Estimated by a model fitted to DFT

- NiSi2 [Fm-3m], vacancy-mediated F_Si (V_Si partner), fluorite-type: ML-predicted r2SCAN diffusion barrier 1.54 eV
- zinc-blende InP, -4 state of Cd_In with a neighbouring V_In: estimated r2SCAN energy barrier for diffusion (excluding formation) 1.66 eV
- ZrO2, interstitial Sn atoms in the +4 charge state, tetragonal: ML-predicted HSE06 energy barrier for diffusion (excluding formation) 2.61 eV
- zinc-blende ZnS, Br(i) carrying total charge -1: estimated r2SCAN diffusion barrier 0.63 eV
- Rh [Fm-3m], vacancy-mediated Cr diffusion, fcc, on Rh's site, paired with a vacancy of Rh: ML-estimated r2SCAN hopping barrier for long-range diffusion 1.7 eV
- GaAs [F-43m], Ta_Ga–V_Ga complex carrying total charge -1, zinc-blende: ML-r2SCAN migration barrier 2.03 eV
- Y3Al5O12 [Ia-3d], N atom at an interstitial site [+1], garnet: ML-HSE06 energy barrier for diffusion (excluding formation) 1.5 eV
- LiTaO3 [R3c], Ru migration by the interstitial mechanism, rhombohedral, charge 0: estimated r2SCAN rate-limiting migration barrier 1.39 eV
- orthorhombic Si2N2O, Pd(i)^+2: estimated r2SCAN kinetic barrier to long-range diffusion 0.56 eV
- cuprite Cu2O, Ti_int in charge state +1: surrogate HSE06 rate-limiting migration barrier 0.87 eV
- wurtzite AlN, S in interstitial configuration, q = +2: surrogate r2SCAN migration barrier 1.69 eV
- zinc-blende CdTe, N_i [0]: ML-r2SCAN migration energy 0.84 eV
- SiC [P63mc], Ta migration by the interstitial mechanism, 4H, charge +4: ML-estimated r2SCAN migration barrier 2.06 eV
- WS2 [P63/mmc], mobile interstitial Sn, q = 0, bulk 2H: ML-predicted r2SCAN migration barrier 1.32 eV
- Si [Fd-3m], interstitial Mn atoms [+2], diamond-cubic: ML-estimated r2SCAN energy barrier for diffusion (excluding formation) 0.85 eV
- Al2O3 [C2/m], Se interstitial in charge state +2, θ-phase: ML-estimated HSE06 migration barrier 0.67 eV
- α-quartz SiO2, Se_i in the +2 charge state: surrogate r2SCAN activation energy for migration 0.62 eV
- C [Fd-3m], Br interstitial [0], diamond-cubic: ML-r2SCAN migration barrier 4.98 eV
- GaSb, Ni interstitial with charge +2, zinc-blende: estimated r2SCAN migration enthalpy 0.71 eV
- bixbyite Sc2O3, +2 state of Co_i: ML-predicted r2SCAN migration barrier 1.35 eV
- SiGe, ordered as zinc blende (the real alloy is random), interstitially diffusing Co with charge 0: ML-r2SCAN activation energy for migration 0.39 eV
- Ag [Fm-3m], vacancy-mediated Mo diffusion, fcc, on Ag's site, paired with a vacancy of Ag: ML-estimated r2SCAN diffusion barrier 0.71 eV
- TiO2 [I41/amd], migration of interstitial Mn, anatase, charge 0: ML-predicted HSE06 hopping barrier for long-range diffusion 0.91 eV
- GaN [P63mc], Cr interstitial [+1], wurtzite: ML-r2SCAN long-range migration barrier 1.42 eV
- fluorite CaF2, interstitial Sn carrying total charge +2: ML-HSE06 energy barrier for diffusion (excluding formation) 1.83 eV
- MgO, La_Mg with a neighbouring V_Mg [-1], rock-salt: estimated r2SCAN diffusion barrier 3.07 eV
- fcc Al, B_Al + V_Al complex: surrogate r2SCAN migration barrier 1.54 eV
- GeO2, Nb on the Ge site paired with a Ge vacancy [-3], rutile: ML-estimated HSE06 kinetic barrier to long-range diffusion 3.27 eV
- GaP, +1 state of interstitially diffusing Co, zinc-blende: estimated HSE06 migration barrier 0.73 eV
- ZnSe [F-43m], Ge migration by the vacancy mechanism, zinc-blende, on Zn's site, paired with a vacancy of Zn, charge 0: ML-estimated r2SCAN hopping barrier for long-range diffusion 1.72 eV
- bixbyite Y2O3, P_O–V_O complex [-1]: ML-predicted r2SCAN migration energy 2.83 eV
- In2O3, Nb on In moving with a neighbouring V_In in the -2 charge state, bixbyite: surrogate HSE06 kinetic barrier to long-range diffusion 2.81 eV